Output of a DFT surrogate for possibly hypothetical materials.

With ML-r2SCAN with HSE06 band edges, we obtain for O on the As site in orthorhombic ordered Ga0.2Al0.8As (Imm2, no. 44) (in the growth that favours it most) (remark: further charges may be stable) a formation energy in the +1 charge state with the Fermi level at the valence band maximum of 1.69 eV.
Calculations on Ag on the Mg site in monoclinic Ag2MgP2S6 (C2/c, no. 15) (in the growth that favours it most) with ML-r2SCAN with HSE06 band edges (remark: further charges may be stable) yield a formation energy in the +1 charge state with the Fermi level at the valence band maximum of 0.43 eV.
With ML-r2SCAN with HSE06 band edges, we obtain for Sc on the Ga site in tetragonal ZnGa2SiAs4 (I-42m, no. 121) (in the growth that favours it most) (remark: further charges may be stable) a formation energy in the +1 charge state with the Fermi level at the valence band maximum of 2.17 eV.
With ML-r2SCAN with HSE06 band edges, we obtain for Si on the Al site in tetragonal ordered Ga0.5Al0.5N (I-42d, no. 122) (in the growth that favours it most) (remark: further charges may be stable) a formation energy in the +1 charge state with the Fermi level at the valence band maximum of -2.68 eV.
Calculations on F on the S site in cubic ZnS (zinc monosulfide) (F-43m, no. 216) (in the growth that favours it most) with ML-r2SCAN with HSE06 band edges (remark: further charges may be stable) yield a formation energy in the +1 charge state with the Fermi level at the valence band maximum of -0.71 eV.
With ML-r2SCAN with HSE06 band edges, we obtain for Te on Bi's site in DyNiBi (F-43m) (in the growth that favours it most) (remark: further charges may be stable) a formation energy in the +1 charge state with the Fermi level at the valence band maximum of 0.35 eV.
With ML-r2SCAN with HSE06 band edges, we obtain for an Y self-interstitial in trigonal YF3 (yttrium(III) fluoride) (P-3c1, no. 165) (in the growth that favours it most) (remark: further charges may be stable) a formation energy in the +1 charge state with the Fermi level at the valence band maximum of -2.40 eV.
With ML-r2SCAN with HSE06 band edges, we obtain for Sn on the In site in rhombohedral In6WO12 (R-3, no. 148) (in the growth that favours it most) (remark: further charges may be stable) a formation energy in the +1 charge state with the Fermi level at the valence band maximum of -2.85 eV.